# Machine-learning estimates for materials that may not exist (not simulated directly)

monoclinic SnLiScSe$_3$ (P2$_1$/m, monoclinic), antisite tin on the lithium sublattice by ML-r2SCAN+rVV10 with HSE06 band edges (remark: further charges may be stable) => transition level above valence band (+1/0) 1.4 eV
orthorhombic Sr$_3$V$_2$H$_2$O$_5$ (Immm, orthorhombic), oxygen vacancy defect by ML-r2SCAN with HSE06 band edges (remark: further charges may be stable) => transition level above valence band (+1/0) 1.5 eV
orthorhombic Sr$_{15}$Ta$_2$GeSb$_6$O$_{13}$ (Cmcm, orthorhombic) by ML-HSE06 hybrid DFT => estimated band gap 1.5 eV
melt-quenched amorphous TiHfO$_x$N$_y$ (Ti:Hf = 81:19, O:N = 72:28) by ML-r2SCAN with HSE06's shift (remark: a learned potential made the glass; this method failed a lab check) => estimated Tauc gap 3.2 eV